At the ML-r²SCAN level, paired Ga-on-Sc and Sc-on-Ga antisites in GaSc<sub>2</sub> (space group No. 62) (charge: 0) shows a formation energy of a pair of neighbouring anti-site defects of 2.24 eV.